Machine-learning estimates, not calculations

Formula	Space group	System	Method	Remark	Result
m-zirconium dioxide	-	Li(i)-Si(Zr)	ML-estimated HSE06 hybrid DFT	-	binding energy (positive if they attract) (Si_Zr(0) + Li_i(+1) → Si_Zr–Li_i(+1)) 0.8 eV
ZnTe	F-43m	Ge on Zn's site next to P on Zn's site	estimated HSE06 hybrid DFT	shallow levels aren't counted	transition level below conduction band (+3/+1) 1.74 eV
ferroelectric orthorhombic hafnia	-	K(i)-K(i)	surrogate HSE06 hybrid DFT	-	binding energy (positive if they attract) (K_i(-1) + K_i(0) → K_i–K_i(-1)) 0.5 eV
α-quartz SiO2	P3221	interstitial H next to interstitial Na	estimated HSE06 hybrid DFT	-	binding energy (positive if they attract) (Fermi level at the conduction band's bottom) -0.25 eV